Surrogate-model predictions

[surrogate HSE06 hybrid DFT] 4H-SiC (P6_3mc, No. 186), C–Ti complex (C_i–Ti_Si): pairing energy ((Ti_Si–C_i)^2- from Ti_Si^0 + C_i^2-, energy released on pairing) = 1.52 eV
[ML-predicted HSE06 hybrid DFT] c-Si, Mg–vacancy pair (V_Si–Mg_Si): pairing energy (neutral defects, energy released on pairing) = 2.76 eV
[ML-estimated HSE06 hybrid DFT] monoclinic HfO2, vacancy–N complex (V_Hf–N_O): pairing energy (neutral defects, energy released on pairing) = 4.17 eV
[ML-predicted HSE06 hybrid DFT] wurtzite GaN, Cl–Zn complex (Cl_i–Zn_Ga): pairing energy (E_F at the CBM, energy released on pairing) = -0.05 eV
[estimated HSE06 hybrid DFT] N2 O1 Si2 (Cmc2_1, No. 36), Sn–Al complex (Sn_Si–Al_Si): pairing energy (neutral defects, energy released on pairing) = 0.16 eV
[ML-estimated HSE06 hybrid DFT] α-quartz SiO2, H–Al complex (H_i–Al_Si): pairing energy ((Al_Si–H_i)^2- from Al_Si^- + H_i^-, energy released on pairing) = -0.9 eV
[ML-HSE06 hybrid DFT] h-BN (P63/mmc), Br on N's site next to C on B's site: pairing energy ((Br_N–C_B)^3+ from Br_N^2+ + C_B^+, energy released on pairing) = -1.91 eV
[ML-HSE06 hybrid DFT] wurtzite AlN, Si–As complex (Si_N–As_N): pairing energy ((As_N–Si_N)^5+ from As_N^2+ + Si_N^3+, energy released on pairing) = 0.07 eV
[surrogate HSE06 hybrid DFT] theta-Al2O3 (C2/m), In on Al's site next to Sr on Al's site: pairing energy ((In_Al–Sr_Al)^2+ from In_Al^0 + Sr_Al^2+, energy released on pairing) = -0.02 eV